Estimates from a network trained on simulations for known or invented materials

Crystal & Symmetry & System & Functional & Remark & (0/-) CTL above the VBM [eV] \\
\hline
Sm$_{4}$Al$_{6}$Tl$_{2}$Ga$_{2}$Se$_{7}$ & P$\bar{1}$, no. 2 & V$_{\mathrm{Tl}}$ & ML-r²SCAN with HSE06 band edges & further charges may be stable; 4f levels left out & 0.09 \\
Ag$_{2}$Ga$_{2}$Se$_{3}$S & C2, no. 5 & As$_{\mathrm{Se}}$ & ML-DD-RSH-CAM & further charges may be stable & 1.08 \\
BeGeAsP & I2$_{1}$2$_{1}$2$_{1}$, no. 24 & Ga$_{\mathrm{As}}$ & ML-r²SCAN with HSE06 band edges & further charges may be stable & 0.54 \\
YTaO4 & C2/c & Ga on Ta's site & ML-r²SCAN with HSE06 band edges & further charges may be stable & 1.24 \\